Neural-network predictions for materials that may not exist:

- P4/mbm RbAlF4(001) on P63/mmc MoSe2(0001): ML-r2SCAN+rVV10 with HSE06 band edges Ec(RbAlF4) - Ec(MoSe2) 5.4 eV
- CdMg2OTe2 (Cmc2_1), (010)-oriented surface: ML-DFT (r2SCAN) height of occupied surface states above the valence-band maximum (VBM) 0.41 eV